Approximate values from a learned model:

Within ML-DFT (r2SCAN), yttrium hafnium gallium carbide (YHf2GaC) [P4/mmm] is found to have a predicted band gap of 0.00 eV.